At the ML-r2SCAN level, HfAl (space group P4/mmm) shows an estimated band gap of 0.00 eV. According to ML-r2SCAN+rVV10, amorphous W86Ge14 oxide (remark: a learned potential made the glass) has a formation energy per atom of -2.16 eV atom⁻¹. According to ML-r2SCAN+rVV10, AlCoS3 (11-21) (space group #162) (from the bulk band edges) has an ionization potential of 6.32 eV. According to ML-HSE06, sulfur-site chlorine (Cl_S) in MgS (space group #187) (remark: further charges may be stable) has a (+1/0) level relative to the valence band maximum of 4.02 eV. At the ML-r2SCAN with HSE06 band edges level, an oxygen vacancy (V_O) in Cd6CaZr(BO3)6 (space group #148) (remark: further charges may be stable) shows a (0/-1) level relative to the valence band maximum of 4.40 eV. According to ML-r2SCAN+rVV10, Cs2Li2Ga2SiTe7 (space group #44) has a mh* of 0.90 mₑ. According to ML-r2SCAN+D3, amorphous Ge17As11Si72 (remark: a learned potential made the glass) has an estimated Eg (without band tails) of 1.69 eV. According to ML-HSE06, Ba2BePN (space group #11) has an estimated band gap of 1.46 eV. According to ML-HSE06, RaBiO2Cl (space group #63) has an ion-clamped dielectric constant of 3.72. According to ML-HSE06+SOC, the Ge0.46875Si0.53125/Ge0.03125Si0.96875 heterojunction, (001) orientation, at the in-plane lattice constant of Si0.25Ge0.75 (remark: this method failed a lab check) has an Ec(Si0.96875Ge0.03125) - Ec(Si0.53125Ge0.46875) of -0.39 eV. At the ML-r2SCAN+rVV10 with HSE06 band edges level, Pm-3m ScPt3(100) on I4/mmm Bi2O2Te(101), fit 2 (remark: this method failed a lab check) shows an electron injection barrier of -0.58 eV. At the ML-r2SCAN+rVV10 level, the monolayer SnO/Au(110) interface shows a work per unit area to rigidly separate the interface of 1.25 J m-2. At the ML-r2SCAN with HSE06's shift level, amorphous Sb40Si47S13 (remark: a learned potential made the glass; this method failed a lab check) shows an estimated optical gap E_opt from Tauc extrapolation of 0.57 eV. At the ML-r2SCAN level, a neutral O vacancy in CsK2InO3 (space group C2/m) (O-rich) shows an E_f of 3.44 eV. According to ML-r2SCAN, VNi3/Ge(001) has an interfacial energy per unit area (γ_int) of 0.74 J m-2. At the ML-r2SCAN level, Tb4MgZr3O13 (space group P-1) (temperature: 300) shows an isotopically pure average lattice thermal conductivity at 300 K (r2SCAN, BTE) of 2.75 W/m·K. According to ML-r2SCAN, BaZn2Hf20 (space group #227) has an estimated band gap of 0.00 eV. According to ML-HSE06+SOC, the In0.3125Ga0.6875As0.25Sb0.75/In0.25Ga0.75As0.3125Sb0.6875 heterojunction, (001) orientation, at the in-plane lattice constant of InAs (remark: this method failed a lab check) has an Ev(In0.3125Ga0.6875As0.25Sb0.75) - Ev(In0.25Ga0.75As0.3125Sb0.6875) of 0.05 eV. At the ML-HSE06+SOC level, the In0.4375Al0.375Ga0.1875As/In0.125Al0.875As0.6875P0.3125 heterojunction, (001) orientation, at the in-plane lattice constant of GaAs (remark: this method failed a lab check) shows an Ev(In0.4375Al0.375Ga0.1875As) - Ev(In0.125Al0.875As0.6875P0.3125) of 0.54 eV. According to ML-r2SCAN+U, Al3Ga2W5F25 (space group C2/c) has an average electron effective mass of 3.9 mₑ. According to ML-r2SCAN+rVV10 with HSE06 band edges, Ag(001) on AlN(10−10) (wurtzite structure) has an electron injection barrier of 3.14 eV. At the ML-r2SCAN level, amorphous Si0.76Sc0.24O0.94N0.627 (remark: a learned potential made the glass) shows an estimated band gap Eg including band-tail states of 3.10 eV. At the ML-r2SCAN with HSE06's shift level, amorphous Sb48Se29S23 (remark: a learned potential made the glass; this method failed a lab check) shows an estimated optical gap E_opt from Tauc extrapolation of 1.11 eV. At the ML-r2SCAN level, CoRuTl (space group I4mm) shows an estimated band gap of 0.00 eV.